Learned estimates of DFT results for materials that may not exist (not calculations):

[ML-HSE06 hybrid DFT] Ra3MnHf2O8 (P-3m1): high-frequency dielectric constant = 3.71
[ML-RPBE] HfRhGa (P-62m), (10-11) surface: E_ads(C) from RPBE = 2.01 eV
[ML-r2SCAN meta-GGA] Cs₂ZrGe₂O₇ (C2/c, monoclinic): αV/3 at 300 K = 9.0 ppm/K
[ML-r2SCAN on a learned potential's paths] thallium(III) arsenate (Cmcm, orthorhombic), migration of the O vacancy, ion charge: -2, path: the easiest: Em = 0.72 eV
[ML-r2SCAN meta-GGA] HoAG (Ho₃Al₅O₁₂): r2SCAN-BTE orientationally averaged lattice thermal conductivity at 300 K in the isotopically pure limit = 8.7 W/mK
[ML-r2SCAN+U] LiMnP₂H₂O₈ (P2₁/c, monoclinic) (remark: without LO-TO splitting): highest-frequency Γ mode without LO–TO splitting = 3189 cm-1
[ML-r2SCAN meta-GGA] RbCo₅Bi₆Se₈S₉ (P2₁2₁2, orthorhombic): effective mass of electrons = 0.91 m₀
[ML-r2SCAN meta-GGA] Y₂ZrNb₂B₁₀ (P6mm, hexagonal): estimated electronic band gap = 0.00 eV
[ML-r2SCAN meta-GGA] Cr₂ZnC (P6₃/mmc, hexagonal), Cr/Zn site exchange, charge: 0: formation energy of a close antisite pair = 1.90 eV
[ML-HSE06 hybrid DFT] CrS (Cmcm), (010) surface, from the bulk band edges: IP = 5.85 eV
[ML-r2SCAN+rVV10] tetragonal LaOF(001)/monoclinic Nb₂Se₃(101̄) interface (remark: this method failed a lab check): work of separation = 0.70 J/m²
[ML-r2SCAN+rVV10] N₇H₈O₂S (P2₁/c, monoclinic), V_{N}⁰, N-rich: formation energy E_f = 0.57 eV